Estimates for ideal, clean interfaces

At the ML-predicted r²SCAN+rVV10 level, R3m NiS(02-21) on C2/m Nb2Se(001) shows an interfacial work of separation of 1.28 J m⁻².
At the ML-predicted r²SCAN+rVV10 level, Pca21 HfO2(100) on Fm-3m CaO(100) shows an interfacial work of separation of 1.46 J m⁻².
At the ML-predicted r²SCAN+rVV10 level, a film of α-Pt2Si(101) on fcc Pt(111) shows an interfacial work of separation of 3.15 J m⁻².
At the ML-predicted r²SCAN+rVV10 level, Fm-3m Cu(111) on I-42d CuAlSe2(101) (remark: this method failed a lab check: work of separation) shows an interfacial work of separation of 1.32 J m⁻².
At the ML-predicted r²SCAN+rVV10 level, a film of TiSi2(001) (Fddd) on L10 NbIr(101) shows an interfacial work of separation of 4.58 J m⁻².
According to ML-predicted r²SCAN+rVV10, Na(110) on YB-ended YB2(11−21) (aluminium diboride structure) (remark: this method has passed no lab check, and failed one on pairs that react) has an interfacial work of separation of 0.94 J m⁻².
At the ML-predicted r²SCAN+rVV10 level, a film of trigonal Co2AlSi2(0001) on hexagonal NbSi2(10-11) shows an interfacial work of separation of 3.17 J m⁻².
At the ML-predicted r²SCAN+rVV10 level, a film of orthorhombic Ru5Si3(110) on cubic HfO2(110) (remark: this method failed a lab check: work of separation) shows an interfacial work of separation of 1.66 J m⁻².